crystalline Hf3ScC4/a-ZrO2 stack, with 2 O/nm² at the interface; ML-r²SCAN (remark: a learned potential made the glass; this method failed a lab check); eWF: 3.46 eV
Nb3Co/a-ZrO2 stack; ML-r²SCAN (remark: a learned potential made the glass; this method failed a lab check); eWF: 3.92 eV
Sr3Mn on amorphous SiO2; ML-r²SCAN (remark: a learned potential made the glass; this method failed a lab check); eWF: 2.91 eV
CoZr/a-SiO2 stack; ML-r²SCAN (remark: a learned potential made the glass; this method failed a lab check); eWF: 3.48 eV
crystalline HfWC2/a-ZrO2 stack; ML-r²SCAN (remark: a learned potential made the glass; this method failed a lab check); eWF: 3.90 eV
Tl3Rh/a-ZrO2 stack; ML-r²SCAN (remark: a learned potential made the glass; this method failed a lab check); eWF: 3.93 eV
Re3Ti/a-Al2O3 stack; ML-r²SCAN (remark: a learned potential made the glass; this method failed a lab check); eWF: 3.98 eV
crystalline Hf3W on amorphous Al2O3 with 7 O/nm² between them; ML-r²SCAN (remark: a learned potential made the glass; this method failed a lab check); eWF: 3.40 eV
Lu3V/a-ZrO2 stack; ML-r²SCAN (remark: a learned potential made the glass; this method failed a lab check); eWF: 3.58 eV
largely disordered BeZr/a-Al2O3 stack; ML-r²SCAN (remark: a learned potential made the glass; this method failed a lab check); eWF: 3.58 eV
crystalline Zr3TiN4/a-HfO2 stack; ML-r²SCAN (remark: a learned potential made the glass; this method failed a lab check); eWF: 3.45 eV
W3Zr on amorphous SiO2; ML-r²SCAN (remark: a learned potential made the glass; this method failed a lab check); eWF: 3.86 eV